# Output of a DFT surrogate for known or invented materials

Ir2CuSn (Fm-3m) was studied in ML-r2SCAN meta-GGA, where its ε2 at 0.5 eV excluding the intraband (Drude) term equals 15.9.

hexagonal Hf6RuCu2 (P-62m) was studied in ML-r2SCAN meta-GGA, where its lowest Drude plasma frequency equals 2.33 eV.